These calculated values have been blurred a little, so none is exact.

The electron barrier that approximate r2SCAN+rVV10 with HSE06 band edges assigns to cubic FeS2(100) contacted by TiAl3-type NbGa3(001) (remark: this method failed a lab check: a barrier's change between two metals on one substrate) is 1.06 eV.
What does approximate DFT-HSE06 give for the migration barrier (in all three dimensions) of Si migration by the interstitial mechanism in Y2O3 (Ia-3, bixbyite, charge +4)? 3.03 eV.
The approximate DFT-HSE06 result for the transition level above valence band (0/-2) of the Si–Si complex (SiB–SiB) in hexagonal BN (remark: Si_B–Si_B(-2) has rearranged away from the named sites) is 4.7 eV.
Next is Sr on Hf's site next to Sr on Hf's site in HfZrO4 (Pc, an ordered alloy) (remark: the host may rearrange around Sr_Hf–Sr_Hf(0)), where approximate DFT-r2SCAN puts the transition level above valence band (0/-2) at about 0.7 eV.
The approximate PBE0 prediction for the binding energy (positive if they attract) (Ge_Zr(-2) + Ge_Zr(0) → Ge_Zr–Ge_Zr(-2)) of the Ge–Ge complex (GeZr–GeZr) in m-ZrO2 is 0.80 eV.
If approximate DFT-HSE06 is used for Al0.25Ga0.75As on GaAs(001) with Cu incorporated interstitially at the interface (at a coverage of 1.56 × 10¹⁴ atoms cm⁻²), the resulting partition energy (inside Al0.25Ga0.75As less inside GaAs) is about -0.09 eV.
With exchange and correlation described by approximate DFT-HSE06, the segregation energy (from the interior of GaN) for Al- or Ga-site Fe at the Al0.25Ga0.75N-on-GaN(0001) interface (at a coverage of 2.85 × 10¹⁴ atoms cm⁻²) is -0.04 eV.
Checked the approximate DFT-r2SCAN transition level above valence band (+1/0) for Be on Al's site next to Zr on Al's site in wurtzite AlN (P63mc) and got 0.04 eV.
The table lists the approximate DFT-HSE06 migration barrier (in all three dimensions) for H migration by the interstitial mechanism in Ge (Fd-3m, diamond-cubic, charge +1) as 0.32 eV.
In the approximate DFT-r2SCAN description of F in hcp Co at 550 K, the segregation energy at the deepest site is about -0.5 eV.
Approximate DFT-r2SCAN | migration of the Zr_Sc–V_Sc pair in bixbyite Sc2O3 (-2 charge state) | migration barrier (in all three dimensions) | about 2.92 eV
According to approximate DFT-HSE06, the metastable transition level below conduction band (-2/-3) for the C–O complex (C_Si–O_i) in beta-Si3N4 (remark: C_Si–O_i can rearrange into a lower defect) equals about -0.3 eV.
The entry for the Na impurity in HCP Co at T = 600 K records the approximate DFT-r2SCAN free energy of segregation to grain boundaries as -0.68 eV.
